Surrogate-model predictions

monoclinic hafnium(IV) oxide in P2$_1$/c, Fe–N complex (Fe$_{i}$–N$_{O}$)
functional: surrogate HSE06 hybrid DFT
binding energy (positive if they attract) (Fermi level at the host's own trapped hole's level): -3.07 eV

beta-carborundum, B–Ag complex (B$_{Si}$–Ag$_{C}$)
functional: ML-estimated HSE06 hybrid DFT
binding energy (positive if they attract) (Ag_C(+1) + B_Si(-1) → Ag_C–B_Si(0)): 2.59 eV

α-aluminum(III) oxide in R-3c, Sr–C complex (Sr$_{Al}$–C$_{Al}$)
functional: ML-estimated HSE06 hybrid DFT
binding energy (positive if they attract) (C_Al(+2) + Sr_Al(+1) → C_Al–Sr_Al(+3)): 0.84 eV